Machine-learning estimates, not calculations

ZnSe, N$_{\mathrm{Se}}$-Be$_{\mathrm{i}}$ complex by ML-DFT-HSE06 -> binding energy of the complex for N$_{\mathrm{Se}}$[1−] + Be$_{\mathrm{i}}$[2+] -> (N$_{\mathrm{Se}}$–Be$_{\mathrm{i}}$)[1+] (positive = bound) 1.86 eV
theta-Al$_2$O$_3$, oxygen vacancy neighboring vanadium at an interstitial site by estimated DFT-HSE06 -> binding energy of the complex for V$_{\mathrm{O}}$[0] + vanadium$_{\mathrm{i}}$[1−] -> (V$_{\mathrm{O}}$–vanadium$_{\mathrm{i}}$)[1−] (positive = bound) 1.69 eV
beta-Ga$_2$O$_3$, Cu$_{\mathrm{Ga}}$-Se$_{\mathrm{O}}$ complex by ML-DFT-HSE06 -> binding energy of the complex for Cu$_{\mathrm{Ga}}$[1+] + Se$_{\mathrm{O}}$[4+] -> (Cu$_{\mathrm{Ga}}$–Se$_{\mathrm{O}}$)[5+] (positive = bound) 2.93 eV
zinc-blende SiGe, Zn$_{\mathrm{Ge}}$-O$_{\mathrm{i}}$ complex, ordered alloy phase by ML-predicted DFT-HSE06 -> binding energy of the complex for neutral pair from neutral constituents (positive = bound) 0.26 eV